Read every value below as a machine-learned estimate of what the stated method would give, not as a calculation or measurement. Some random noise has been added.

Here the E_bind (neutral defects, positive means attraction) for Se incorporated on the O sublattice adjacent to Ge incorporated on the Zr sublattice (Se_{O}–Ge_{Zr}) in zirconium silicate (No. 141) is given by ML-predicted HSE06 hybrid DFT as 1.5 eV.
The ML-predicted HSE06 hybrid DFT number for the E_bind for neutral pair from neutral constituents (> 0 is attractive) of a defect pair of a Ti interstitial defect and an O monovacancy in indium gallium zinc oxide (P2/m, ordered alloy phase) is 1.0 eV.
Result for a complex of Re incorporated on the Ga sublattice and an interstitial Ta atom in gallium(III) arsenide, ML-predicted HSE06 hybrid DFT level, binding energy (positive if they attract) (between neutral defects): 2.1 eV.
Checked the ML-predicted HSE06 hybrid DFT pairing energy for neutral pair from neutral constituents (positive means attraction) for a nearest-neighbor Na_i–W_Ge pair in tetragonal GeO2 and got 2.5 eV.
Estimated complex binding energy (energy released on pairing) for neutral defects for hydrogen in an interstitial position adjacent to an iron-for-tin substitution in rutile tin dioxide (P4$_{2}$/mnm) (ML-predicted HSE06 hybrid DFT): about 3.0 eV.
According to ML-predicted HSE06 hybrid DFT, the E<sub>b</sub> (neutral defects, isolated defects minus complex) for interstitial Cu next to interstitial F in hexagonal La2O3 (P-3m1) equals 3.6 eV.
Density functional theory with ML-predicted HSE06 hybrid DFT puts the complex binding energy for neutral pair from neutral constituents (positive means attraction) for the P_{Si}-Ti_{i} complex in 3C-SiC at 1.2 eV.
The table lists the ML-predicted HSE06 hybrid DFT binding energy of the complex (positive means attraction) for neutral defects for a vacancy of Sn next to interstitial Cl in rutile SnO2 (P42/mnm) as 6.6 eV.
The short answer is that the ML-predicted HSE06 hybrid DFT binding energy (positive if they attract) (between neutral defects) for a scandium–tungsten defect pair (Sc_i–W_Al) in θ-aluminium oxide is 0.7 eV.
The association energy for neutral defects (positive means attraction) for O on the As site next to P on the As site in cubic BAs, according to ML-predicted HSE06 hybrid DFT, is about 0.7 eV.
ML-predicted HSE06 hybrid DFT predicts the binding energy (positive if they attract) (between neutral defects) for the Cl-Sr pair (Cl_As–Sr_In) in CuAu-I ordered In0.5Ga0.5As (#115, an ordered alloy) to be about 2.09 eV.
For a vacancy of O next to P on Hf's site in monoclinic HfO2 (P21/c), the pairing energy for neutral defects (energy released on pairing) expected from ML-predicted HSE06 hybrid DFT is 1.5 eV.
With ML-predicted HSE06 hybrid DFT, the binding energy (positive if they attract) (between neutral defects) for the Co_Ga-v_In associate in indium gallium zinc oxide (InGaZnO₄) (P2/m, an ordered alloy) is 0.9 eV.
What does ML-predicted HSE06 hybrid DFT give for the binding energy of the complex for neutral defects (positive if bound) of B incorporated on the Zn sublattice adjacent to F incorporated on the Te sublattice in ZnTe? 1.2 eV.
Turning to the 1NN complex of the W monovacancy with a single chlorine atom replacing S in WS2 monolayer, the ML-predicted HSE06 hybrid DFT complex binding energy (sum of the two neutral formation energies minus that of the neutral pair) amounts to 1.92 eV.
With the ML-predicted HSE06 hybrid DFT functional, the binding energy (positive if they attract) (between neutral defects) for the P_Al-P_Al complex in AlN (aluminum nitride) works out to about 0.34 eV.
